Estimates, from a fitted model

# ML-estimated rigidity modulus [GPa]; ML-estimated Debye θ [K]; ML-estimated coefficient of linear thermal expansion [10⁻⁶/K]; ML-estimated T_m [kelvins]; ML-estimated enthalpy of formation [eV/atom]
Ti6PtC4 | 124, 595, 9, 2564, -0.97
Mg2Si0.79Sn0.19Ge0.01Sb0.01 | 44.3, 508, 14, 1286, -0.24
BaAu6As2 | 21.3, 152, 18, 1177, -0.30
RbInRu3O8 | 42.3, 341, 10, 1511, -1.40
Ta3.22As0.78 | 88, 284, 7.4, 2421, -0.32
GeC | 164, 741, 3.4, 2030, 0.12
LaMoPd | 26.5, 178, 10, 1382, -0.34
Ba2YCu2.92Mg0.08O7 | 63, 403, 15, 1616, -2.16
Fe3SbSe7 | 24.8, 242, 16, 1059, -0.33
R-3 SrMg(CO3)2 | 40.8, 496, 15, 1343, -2.43
SrAl0.54Ga0.46Ge | 36.4, 282, 15, 1288, -0.55
I41/a KLuF4 | 23.8, 291, 20, 1230, -3.97
Nb0.98Ti0.02C0.964 | 202, 783, 7.5, 3712, -0.73
Ca3Mg2Cr2Ir3O17 | 45.8, 393, 9, 1441, -2.06
Tb2V2W3 | 45.7, 241, 7.2, 1779, 0.03
CdH2 | 14.5, 243, 25, 452, 0.17